Q: What does ML-r2SCAN give for orthorhombic SmCuAl(001) (Pnma, No. 62)?
A: The work function φ is 3.01 eV.

Q: What does ML-HSE06 + spin-orbit coupling give for the Ga0.4375In0.5625As/Mg0.8125Zn0.1875Se heterojunction, pseudomorphic on InP(110) (remark: this method failed a lab check)?
A: The barrier height for holes going from In0.5625Ga0.4375As to Zn0.1875Mg0.8125Se is 1.71 eV.

Task: estimate the ML-r2SCAN result for F-terminated diamond (111) covered by VH2.
Answer: interface energy -4.40 J/m2

Task: estimate the ML-r2SCAN+rVV10 with HSE06 band edges result for the Ba2SnO4 (001)/SiC2N4 (111) interface.
Answer: barrier height for holes going from Ba2SnO4 to SiC2N4 0.31 eV

Task: estimate the ML-r2SCAN+rVV10 result for SrS (100) with a PrMg (111) overlayer, coincidence cell 2 (remark: this method failed a lab check).
Answer: work of interfacial separation 0.80 J/m2

Task: estimate the ML model of the study of adsorption in HSE06 (starting from r2SCAN's structures) result for hexagonal RaMo3Te3(10-10) (P6_3/m, No. 176).
Answer: H adsorption energy (HSE06) 0.58 eV

Q: What does ML-r2SCAN give for orthorhombic ThMnPo14O32 (C222_1, No. 20)?
A: The electron effective mass is 7.6 m0.

Task: estimate the ML-r2SCAN result for a solid solution of rhenium in titanium at a temperature of 850 K.
Answer: free energy of grain boundary segregation -0.44 eV

Task: estimate the ML-r2SCAN result for cubic Rb4ZrSiAs4(110) (Fm-3m, No. 225).
Answer: ionization energy 2.49 eV

Task: estimate the ML-r2SCAN result for Sc3ZrZn4 (P4/mmm).
Answer: estimated bandgap energy 0.00 eV

Task: estimate the ML-r2SCAN+rVV10 result for dilute-limit Co incorporation in rhombohedral elemental antimony (R-3m, No. 166).
Answer: heat of solution ΔH_sol from the pure element 1.56 eV

Task: estimate the ML-r2SCAN+rVV10 result for monoclinic RbAcS2(001) (C2, No. 5).
Answer: ionization energy 2.84 eV